Estimates, from a fitted model

Columns: ML-estimated volume per atom [Å³]; ML-estimated melting point T_m [kelvin]; ML-estimated bulk modulus [GPa]; ML-estimated characteristic Debye temperature [K]; ML-estimated thermal conductivity k [W/(m K)]
KEu(MoO4)2: 15.12 1400 62 310 2.8
ytterbium nickel nitride YbNi4N2: 10.99 1500 197 380 12
SiO: 15.57 1100 39.4 520 16
nickel iron niobium oxide Ni3Fe4Nb6O24: 11.19 1700 179 520 2.8
SnH2Pb2Br3O2: 21.4 680 24.2 140 0.53
Ca3Ge2B6O16 (P-1, no. 2): 10.11 1400 116 600 3.9
Sr2As2O7: 14.86 1500 73 370 2.2
Ge0.1Pb0.87Se0.9O0.13: 27.7 1100 40.9 160 0.57